At the ML-HSE level, nickel incorporated on the tellurium sublattice in MoSiTe₃ (space group P3̄1m) (remark: further charges may be stable) shows a trap level Et − Ev (+1/0) of 0.24 eV.